{"compound": "ZrS₂ monolayer/Pt₃Sn(111)", "method": "ML-r²SCAN+rVV10", "unrelaxed separation energy per unit area [J/m²]": 1.1}
{"compound": "MoSSe monolayer (S side down)/HfTe₂", "method": "ML-r²SCAN+rVV10", "unrelaxed separation energy per unit area [J/m²]": 0.3}
{"compound": "monolayer GaS on Ag(111)", "method": "ML-r²SCAN+rVV10", "unrelaxed separation energy per unit area [J/m²]": 0.4}
{"compound": "monolayer arsenene on Re(10-10)", "method": "ML-r²SCAN+rVV10", "unrelaxed separation energy per unit area [J/m²]": 3.6}
{"compound": "Bi₂Te₃ monolayer/1T-TaSe₂", "method": "ML-r²SCAN+rVV10", "unrelaxed separation energy per unit area [J/m²]": 0.3}
{"compound": "monolayer MoTe2 on Au(100)", "method": "ML-r²SCAN+rVV10", "unrelaxed separation energy per unit area [J/m²]": 0.9}
{"compound": "monolayer GaTe on TiTe2", "method": "ML-r²SCAN+rVV10", "unrelaxed separation energy per unit area [J/m²]": 0.2}
{"compound": "Bi₂Te₃ monolayer/CoSi₂(111)", "method": "ML-r²SCAN+rVV10", "unrelaxed separation energy per unit area [J/m²]": 0.6}
{"compound": "TiS₃ monolayer/Ni(100)", "method": "ML-r²SCAN+rVV10", "unrelaxed separation energy per unit area [J/m²]": 3.4}
{"compound": "ZrNCl monolayer/Zn(101̄0)", "method": "ML-r²SCAN+rVV10", "unrelaxed separation energy per unit area [J/m²]": 0.3}
{"compound": "BiOBr monolayer/Sn(100)", "method": "ML-r²SCAN+rVV10", "unrelaxed separation energy per unit area [J/m²]": 0.3}
{"compound": "monolayer ZrSe3 on Bi(0001)", "method": "ML-r²SCAN+rVV10", "unrelaxed separation energy per unit area [J/m²]": 0.5}
{"compound": "MoSSe monolayer (S side down)/Rh(110)", "method": "ML-r²SCAN+rVV10", "unrelaxed separation energy per unit area [J/m²]": 1.8}
{"compound": "HfSe₂ monolayer/Os(0001)", "method": "ML-r²SCAN+rVV10", "unrelaxed separation energy per unit area [J/m²]": 1.2}
{"compound": "WS₂ monolayer/In(101)", "method": "ML-r²SCAN+rVV10", "unrelaxed separation energy per unit area [J/m²]": 0.4}
{"compound": "GeSe monolayer/NbC(100)", "method": "ML-r²SCAN+rVV10", "unrelaxed separation energy per unit area [J/m²]": 0.8}